Properties predicted by machine learning for real and hypothetical materials (not calculations).

tetragonal Rh6CrW (P4/mmm) / ML-r2SCAN meta-GGA / colour CIELAB (L*): 86.2
Al5In16Ga35 (C2/m) / ML-r2SCAN meta-GGA / colour CIELAB (L*): 92.5
LaPdRhIn3 (Pmma) / ML-r2SCAN meta-GGA / colour CIELAB (L*): 77.7
hexagonal Au3YEuSm3Li3 (P-62m) / ML-r2SCAN meta-GGA / colour CIELAB (L*): 80.5
trigonal In2CuNi3Zr2 (P3m1) / ML-r2SCAN meta-GGA / colour CIELAB (L*): 74.8
hexagonal RhInSb (P63/mmc) / ML-r2SCAN+rVV10 / colour CIELAB (L*): 76.9
tetragonal BaAs2P2Ir2 (I4/mmm) / ML-r2SCAN meta-GGA / colour CIELAB (L*): 68.4
monoclinic GaPt6Ba2Ge (C2) / ML-r2SCAN meta-GGA / colour CIELAB (L*): 76.9
Zr2GaZn5 (Pbam) / ML-r2SCAN meta-GGA / colour CIELAB (L*): 74.1
orthorhombic Pt6Pd3Ni3Co3In2 (Cmme) / ML-r2SCAN meta-GGA / colour CIELAB (L*): 83.7
rhombohedral Rh4CoGe2 (R-3m) / ML-r2SCAN meta-GGA / colour CIELAB (L*): 79.2
orthorhombic K2NiY5 (Pbam) / ML-r2SCAN meta-GGA / colour CIELAB (L*): 76.8
cubic GaPdTa (Fd-3m) / ML-r2SCAN meta-GGA / colour CIELAB (L*): 78.2
orthorhombic Pt9InZn3Al6Th2 (Pmm2) / ML-r2SCAN meta-GGA / colour CIELAB (L*): 77.9
orthorhombic MgSeRh (Pnma) / ML-r2SCAN meta-GGA / colour CIELAB (L*): 68.6
Lu3IrCu3Ge2 (P-62m) / ML-r2SCAN meta-GGA / colour CIELAB (L*): 72.9
tetragonal Ni9PGe2 (P4/mmm) / ML-r2SCAN meta-GGA / colour CIELAB (L*): 85.2
monoclinic GaCa3Si12 (C2/m) / ML-r2SCAN meta-GGA / colour CIELAB (L*): 72.0
MgIn7 (Fm-3m) / ML-r2SCAN meta-GGA / colour CIELAB (L*): 96.8
tetragonal Ga2Ir2Rh2FeBe (P-4m2) / ML-r2SCAN meta-GGA / colour CIELAB (L*): 77.7
FeCo2Ge9 (P4/mmm) / ML-r2SCAN meta-GGA / colour CIELAB (L*): 80.1
tetragonal AlMoHf6 (I4/mmm) / ML-r2SCAN meta-GGA / colour CIELAB (L*): 78.4
tetragonal Zr5GeP (P4/mmm) / ML-r2SCAN meta-GGA / colour CIELAB (L*): 78.4
Sc4Fe8B7O (P4/nmm) / ML-r2SCAN meta-GGA / colour CIELAB (L*): 77.4